Neural-network predictions for possibly hypothetical materials

SSi$_2$Sn$_6$ in P2$_1$/c, monoclinic / ML-r2SCAN / cohesive energy: 3.51 eV/atom
CuGe$_4$Ni$_3$Zn$_4$ in Pm, monoclinic / ML-r2SCAN / cohesive energy: 3.36 eV/atom
Fe$_3$Hf$_3$Mn$_2$ in P-4m2, tetragonal / ML-r2SCAN / cohesive energy: 5.11 eV/atom
Cu$_2$Pd$_3$RhZr$_2$ in Pn-3m, cubic / ML-r2SCAN / cohesive energy: 5.20 eV/atom
MnPtRu$_3$ in P2$_1$/m, monoclinic / ML-r2SCAN / cohesive energy: 5.68 eV/atom
C$_6$H$_5$N$_3$ in P2$_1$/c, monoclinic / ML-r2SCAN / cohesive energy: 5.01 eV/atom
C$_9$H$_{14}$Se$_4$O in P-1, triclinic / ML-r2SCAN+rVV10 / cohesive energy: 4.23 eV/atom
LuCoP2 in P21/m / ML-r2SCAN / cohesive energy: 5.01 eV/atom